- Fe15GaMn4 in No. 174: ML-r2SCAN energy of formation 0.07 eV per atom